1. Ba3Hg6Rh2O12 (space group No. 187): ML-DFT-r2SCAN (remark: without LO-TO splitting) highest-frequency Γ mode without LO–TO splitting 662 cm⁻¹
2. TaAl3/BP(110) metal-semiconductor junction: ML-DFT-r2SCAN areal energy density of the interface 1.86 J m-2
3. Gd2Ni2Al (space group No. 71), (011)-oriented surface: ML-DFT-r2SCAN workfunction 2.81 eV
4. Pt2Be3O (space group No. 194), (10-11)-oriented surface: ML-DFT-r2SCAN workfunction 4.95 eV
5. cubic ZnGa2O4(110) covered by L10 NbIr(100), coincidence cell 3: ML-r2SCAN+rVV10 (remark: this method failed a lab check) work of separation 2.94 J m-2
6. Ba(OH)Cl (space group No. 62): ML-r2SCAN and r2SCAN+rVV10 optical permittivity ε_opt 2.84
7. HfGe2O6 (space group No. 4), temperature: 300: ML-DFT-r2SCAN mean κ_lat at 300 K with no phonon–isotope scattering (r2SCAN phonon BTE) 4.9 W m-1 K-1
8. Al (space group No. 194), isolated Ru impurity: ML-DFT-r2SCAN enthalpy of solution from the pure element -1.83 eV